# Properties predicted by machine learning for materials that may not exist

ML-HSE06 + spin-orbit coupling gives the InxGa1−xAs (x = 0.75)/aluminum phosphide interface, (001) orientation, at the in-plane lattice constant of InP (remark: this method failed a lab check) a hole barrier from the first layer into the second of 0.69 eV.
ML-HSE06 + spin-orbit coupling predicts that In0.1875Al0.8125As0.125Sb0.875/GaAs0.625P0.0625Sb0.3125 on InAs(110) (remark: this method failed a lab check) has a hole barrier from the first layer into the second of -0.15 eV.
ML-HSE06 + spin-orbit coupling gives the In0.1875Al0.375Ga0.4375As/AlxGa1−xAs (x = 0.5) interface, (110) orientation, at the in-plane lattice constant of Ge0.875Sn0.125 (remark: this method failed a lab check) a hole barrier from the first layer into the second of 0.04 eV.
ML-HSE06 + spin-orbit coupling gives the In0.0625Ga0.9375As0.875P0.125/InxGa1−xAs (x = 0.1875) interface, (001) orientation, at the in-plane lattice constant of InP (remark: this method failed a lab check) a hole barrier from the first layer into the second of 0.03 eV.
ML-HSE06 + spin-orbit coupling gives the InxAl1−xP (x = 0.75)/HgxMg1−xSe (x = 0.25) interface, (001) orientation, at the in-plane lattice constant of InP (remark: this method failed a lab check) a hole barrier from the first layer into the second of 0.62 eV.
ML-HSE06 + spin-orbit coupling predicts that the AlAs1−xPx (x = 0.5)/Al0.4375Ga0.5625As0.3125Sb0.6875 interface, (001) orientation, at the in-plane lattice constant of InP (remark: this method failed a lab check) has a hole barrier from the first layer into the second of -0.95 eV.
ML-HSE06 + spin-orbit coupling predicts that the ZnxCd1−xSe (x = 0.3125)/indium phosphide interface, (001) orientation, at the in-plane lattice constant of InP (remark: this method failed a lab check) has a hole barrier from the first layer into the second of -0.31 eV.
ML-HSE06 + spin-orbit coupling gives GaAs0.1875P0.8125/Al0.625Ga0.375As on In0.5Al0.5As(001) (remark: this method failed a lab check) a hole barrier from the first layer into the second of 0.20 eV.
ML-HSE06 + spin-orbit coupling gives the zinc selenide/Zn0.4375Mg0.5625S0.9375Te0.0625 interface, (001) orientation, at the in-plane lattice constant of GaAs (remark: this method failed a lab check) a hole barrier from the first layer into the second of 0.58 eV.
ML-HSE06 + spin-orbit coupling gives the InxGa1−xAs (x = 0.25)/InxAl1−xAs (x = 0.0625) interface, (001) orientation, at the in-plane lattice constant of GaAs (remark: this method failed a lab check) a hole barrier from the first layer into the second of 0.60 eV.
ML-HSE06 + spin-orbit coupling gives the In0.0625Al0.625Ga0.3125Sb/AlxGa1−xSb (x = 0.4375) interface, (001) orientation, at the in-plane lattice constant of AlAs0.25Sb0.75 (remark: this method failed a lab check) a hole barrier from the first layer into the second of -0.05 eV.
ML-HSE06 + spin-orbit coupling predicts that the InAs1−xPx (x = 0.8125)/GaAs1−xSbx (x = 0.9375) interface, (001) orientation, at the in-plane lattice constant of GaAs (remark: this method failed a lab check) has a hole barrier from the first layer into the second of -1.19 eV.